Estimates, from a fitted model

For each compound: ML-estimated elastic constant C12 [gigapascals]; ML-estimated bulk modulus [GPa]; ML-estimated thermal conductivity [W m⁻¹ K⁻¹]; ML-estimated formation enthalpy per atom [eV/at.]
KNaSmF₅: 26 41.5 1.4 -3.71
InNb(PbO₃)₂ (Pm3̄m, cubic): 90 123 1.8 -1.98
Ba3Rh7: 90 104 11 -0.22
K₂Ni₂HgI₇: 12 14.5 0.52 -0.73
PbMg₀.₃₅Nb₀.₆₅O₃: 75 104 1.4 -2.28
FeCoPt (Fm3̄m, cubic): 170 201 53 -0.19
Ta₀.₉W₀.₁: 160 207 41 -0.03
ordered Ta₁.₅Nb₂.₅Se₃: 90 102 5.7 -0.75
Ce₂Ta₃Ir: 80 115 3.2 -0.35
CeRhAl₅: 43 101 28 -0.65
Ba₂Tb₃Te₃F₇: 38 61 1.9 -3.43
Al0.04Ga0.96N: 130 201 54 -0.76
In₁.₉₈Al₀.₀₂CH₂: 32 38.7 3.6 0.15
Sn₇Mo₃: 76 108 4.7 -0.04
Ta2ZnSe6: 24 38.9 2.4 -0.82
HoNi2Te2C: 46 69 4.3 -0.51
Al2Sn2O7: 140 219 6.7 -2.57
CoO₂Rb: 53 62 5.2 -1.47
Ca₂CoEu₄O₁₇Ti₄: 110 172 2.1 -3.32
ZrBr₂.₅₈₃Pb₀.₂₈₇: 17 23.2 1.1 -1.51
Sb₆.₃₂Te₀.₆₈Mo₃: 75 113 3.7 -0.14
CdCl (cadmium monochloride): 20 23.1 1.3 -0.98
HfHg: 90 112 28 -0.23
SiCu: 80 119 46 -0.04